Surrogate-model predictions

crystal; theory; remark; work of separation [J/m²]
Ag(001)–Li2O(110) interface; ML-r²SCAN+rVV10; this method failed a lab check: a work of adhesion's change between two substrates; 0.81
I-4 Cu2ZnSnS4(001) on P-43m Cu3NbSe4(100); ML-r²SCAN+rVV10; -; 1.16
Al3Sc(111)–NiGe(111) interface; ML-r²SCAN+rVV10; this method has passed no lab check, and failed one on pairs that react; 2.36
Im-3m Fe(100) on I4/mmm Ba3In2O6(001); ML-r²SCAN+rVV10; this method failed a lab check: work of separation; 0.84
P63/mmc AuSn(0001) on I4/mcm Nb5Ge3(211); ML-r²SCAN+rVV10; -; 2.87
Immm V3B4(110) on P63/mmc Be(10-11); ML-r²SCAN+rVV10; -; 3.69
Al(111) on Zr-ended SrZrO3(101) (orthorhombic perovskite structure); ML-r²SCAN+rVV10; this method failed a lab check: a work of adhesion's change between two substrates; 1.23
Cmce Ba2PdF6(100) with a Fm-3m HgPo(100) overlayer; ML-r²SCAN+rVV10; this method failed a lab check: work of separation; 0.45
Pnma Sb2Se3(101) with an I4/mmm Bi2O2Se(103) overlayer; ML-r²SCAN+rVV10; -; 0.51
Pnma SrGd2O4(001) with an Im-3m Li(110) overlayer; ML-r²SCAN+rVV10; this method failed a lab check: work of separation; 1.2
Pnma LaCrO3(001) with a Fm-3m NaI(110) overlayer; ML-r²SCAN+rVV10; -; 0.6
P21/c ZnAs2(100) with a R-3m Ba2NF(10-14) overlayer; ML-r²SCAN+rVV10; -; 1.05